Estimated by a model fitted to DFT

| crystal | theory | remark | result |
|---|---|---|---|
| MAX-phase Ti<sub>2</sub>AlN(0001) on orthorhombic BaSi<sub>2</sub>O<sub>5</sub>(100) | ML-r2SCAN+rVV10 | this method failed a lab check: work of separation | work of separation (WoS) 0.4 J/m2 |
| Pm-3m ThTe(111) on P63/mmc Cr2AlC(0001) | ML-r2SCAN+rVV10 | - | work of separation (WoS) 2.9 J/m2 |
| fcc Au(100) on cubic PbSe(111) | ML-r2SCAN+rVV10 | this method failed a lab check: work of separation | work of separation (WoS) 0.7 J/m2 |
| Pm-3m PbTiO3(100) on P-3m1 CaCd2P2(10-11) | ML-r2SCAN+rVV10 | - | work of separation (WoS) 0.8 J/m2 |
| Fm-3m ErAs(100) on I4/mmm TiAl3(001) | ML-r2SCAN+rVV10 | - | work of separation (WoS) 1.9 J/m2 |
| Fm-3m TiN(100) on Pm-3m YZn(110) | ML-r2SCAN+rVV10 | - | work of separation (WoS) 2 J/m2 |
| tetragonal Hf<sub>3</sub>Te<sub>2</sub>(001) on cubic Si(100) | ML-r2SCAN+rVV10 | this method failed a lab check: work of separation | work of separation (WoS) 1.4 J/m2 |
| hexagonal WC(10-11) on tetragonal TiAl(001) | ML-r2SCAN+rVV10 | - | work of separation (WoS) 5.2 J/m2 |
| Ta2N(10-10) (P-31m)/LaCrO3(100) (Pnma) junction | ML-r2SCAN+rVV10 | this method failed a lab check: work of separation | work of separation (WoS) 2.7 J/m2 |
| B2 TiRe(111) on CsCl-type SmRh(111) | ML-r2SCAN+rVV10 | - | work of separation (WoS) 4.3 J/m2 |
| B2 TbMg(111) on InSe(0001) (P6<sub>3</sub>/mmc) | ML-r2SCAN+rVV10 | this method failed a lab check: work of separation | work of separation (WoS) 2.1 J/m2 |
| Pd(111) coating on rock salt-structured ZrC(110) | ML-r2SCAN+rVV10 | this method has passed no lab check, and failed one on pairs that react | interfacial cleavage energy 4.5 J/m2 |
| Os(0001) coating on Mo-terminated cubic perovskite-structured SrMoO<sub>3</sub>(001) | ML-r2SCAN+rVV10 | this method has passed no lab check, and failed one on pairs that react | interfacial cleavage energy 2.9 J/m2 |
| cubic SrPd<sub>2</sub>(100) on cubic RuAl(100) | ML-r2SCAN+rVV10 | - | work of separation (WoS) 3.2 J/m2 |
| hexagonal MgB<sub>2</sub>(10-11) on rhombohedral Bi<sub>2</sub>Te<sub>2</sub>Se(0001) | ML-r2SCAN+rVV10 | this method failed a lab check: work of separation | work of separation (WoS) 0.6 J/m2 |
| I4/mcm V5Si3(101) on Pmmn Cu3Al(100) | ML-r2SCAN+rVV10 | - | work of separation (WoS) 3.4 J/m2 |
| cubic CoAl(110) on orthorhombic AgCu<sub>2</sub>PS<sub>4</sub>(110) | ML-r2SCAN+rVV10 | this method failed a lab check: work of separation | work of separation (WoS) 1.4 J/m2 |
| Cmcm YGe3(001) on Pnma Nb2C(011) | ML-r2SCAN+rVV10 | - | work of separation (WoS) 2.7 J/m2 |
| orthorhombic PtGe<sub>2</sub>(101) on tetragonal BiOI(001) | ML-r2SCAN+rVV10 | this method failed a lab check: work of separation | work of separation (WoS) 0.4 J/m2 |
| orthorhombic ZrTe<sub>5</sub>(010) on orthorhombic Rb<sub>2</sub>PtS<sub>2</sub>(011) | ML-r2SCAN+rVV10 | this method failed a lab check: work of separation | work of separation (WoS) 0.3 J/m2 |
| P63/mmc Mg(10-10) on I41/amd TaBO4(110) | ML-r2SCAN+rVV10 | this method failed a lab check: work of separation | work of separation (WoS) 1.5 J/m2 |
| Pnma TiB(001) on Fm-3m Na2Te(110) | ML-r2SCAN+rVV10 | this method failed a lab check: work of separation | work of separation (WoS) 1.2 J/m2 |
| cubic Fe<sub>4</sub>N(111) on hexagonal BeO(0001)B | ML-r2SCAN+rVV10 | this method failed a lab check: work of separation | work of separation (WoS) 2.9 J/m2 |
| tetragonal TaP(001) on tetragonal W<sub>5</sub>Si<sub>3</sub>(110) | ML-r2SCAN+rVV10 | - | work of separation (WoS) 5.3 J/m2 |